Neural-network predictions for possibly hypothetical materials (not simulated directly).

crystal & symmetry & case & functional & result \\
\hline
Sm$_4$Ge$_3$O$_{12}$ & P$\bar{1}$ & - & ML-r²SCAN & mean lattice thermal conductivity with one isotope of each element at 300 K by the Boltzmann equation in r2SCAN 3.3 W/(m K) \\
Ba$_2$ZrAl$_6$Mo$_2$O$_{16}$ & P$\bar{1}$ & - & ML-r²SCAN & mean lattice thermal conductivity with one isotope of each element at 300 K by the Boltzmann equation in r2SCAN 4.0 W/(m K) \\
KGd4H3Br8 & Pmm2 & - & ML-r2SCAN+rVV10 & mean lattice thermal conductivity with one isotope of each element at 300 K by the Boltzmann equation in r2SCAN 1.44 W/(m K) \\
Cr$_4$In$_3$Mo$_3$Se$_{11}$ & Fm$\bar{3}$m & at 300 K & ML-r2SCAN+rVV10 & isotopically pure lattice thermal conductivity 1.42 W/(m K) \\
AgLiGa$_2$Te$_2$Se$_2$ & C2 & at 300 K & ML-r2SCAN+rVV10 & isotopically pure lattice thermal conductivity 1.81 W/(m K) \\
Sr$_2$Bi$_2$O$_2$Se$_3$ & C2/m & at 300 K & ML-r2SCAN+rVV10 & isotopically pure lattice thermal conductivity 1.64 W/(m K) \\
TlCr$_4$VS$_8$ & Cm & at 300 K & ML-r2SCAN+rVV10 & isotopically pure lattice thermal conductivity 2.34 W/(m K) \\
CaAl$_2$C$_2$ & P$\bar{3}$m1 & at 300 K & ML-r²SCAN & isotopically pure lattice thermal conductivity 28.4 W/(m K) \\
NaMo$_6$Cl$_{13}$ & P$\bar{1}$ & at 300 K & ML-r2SCAN+U+rVV10 & isotopically pure lattice thermal conductivity 0.58 W/(m K) \\
Y$_4$B$_2$O$_9$ & P2$_1$/c & at 300 K & ML-r²SCAN & isotopically pure lattice thermal conductivity 3.03 W/(m K) \\
B$_2$O$_3$ & P3$_1$21 & at 300 K & ML-r²SCAN & isotopically pure lattice thermal conductivity 9.6 W/(m K) \\
RbCsBeF6 & Cm & at 300 K & ML-r²SCAN & isotopically pure lattice thermal conductivity 0.58 W/(m K) \\
Zn$_2$GeO$_4$ & I$\bar{4}$ & temperature: 300 & ML-r²SCAN & mean lattice thermal conductivity with one isotope of each element at 300 K by the Boltzmann equation in r2SCAN 14.2 W/(m K) \\
La$_3$CuSnS$_7$ & P6$_3$ & at 300 K & ML-r²SCAN & isotopically pure lattice thermal conductivity 1.75 W/(m K) \\
Ca$_4$Mn$_3$O$_7$(BO$_3$) & Amm2 & at 300 K & ML-r2SCAN+U & isotopically pure lattice thermal conductivity 2.30 W/(m K) \\
MgMoSbO$_6$ & C2/c & at 300 K & ML-r2SCAN+U & isotopically pure lattice thermal conductivity 5.3 W/(m K) \\
SrCuP$_2$O$_7$ & P1 & at 300 K & ML-r2SCAN+U & isotopically pure lattice thermal conductivity 2.17 W/(m K) \\
Cs4Cu2BiAs & Amm2 & temperature: 300 & ML-r2SCAN+rVV10 & mean lattice thermal conductivity with one isotope of each element at 300 K by the Boltzmann equation in r2SCAN 0.43 W/(m K) \\
LaNiAs & F-43m & at 300 K & ML-r²SCAN & isotopically pure lattice thermal conductivity 1.31 W/(m K) \\
MgHg$_2$CdTe$_4$ & I$\bar{4}$ & - & ML-r2SCAN+rVV10 & mean lattice thermal conductivity with one isotope of each element at 300 K by the Boltzmann equation in r2SCAN 0.67 W/(m K) \\
Zn$_2$OTe & Pmmn & - & ML-r²SCAN & mean lattice thermal conductivity with one isotope of each element at 300 K by the Boltzmann equation in r2SCAN 2.63 W/(m K) \\
MgBa$_3$Se$_4$ & P$\bar{4}$3m & at 300 K & ML-r²SCAN & isotopically pure lattice thermal conductivity 1.86 W/(m K) \\
Ra$_2$Si$_3$O$_6$(TeO$_3$)$_2$ & P2$_1$3 & temperature: 300 & ML-r²SCAN & mean lattice thermal conductivity with one isotope of each element at 300 K by the Boltzmann equation in r2SCAN 1.32 W/(m K) \\
CuZn2GaSe4 & F-43m & at 300 K & ML-r²SCAN & isotopically pure lattice thermal conductivity 10.1 W/(m K) \\